Surrogate-model predictions

crystal	method	remark	work of separation [J/m²]
Ta2Ni (101) [I4/mcm]/PtCoO2 (0001) [R-3m]	ML-estimated r²SCAN+rVV10	-	6.9
Co2Si (100) [Pnma]/GeS (001) [Pnma]	ML-estimated r²SCAN+rVV10	this method failed a lab check: work of separation	2.4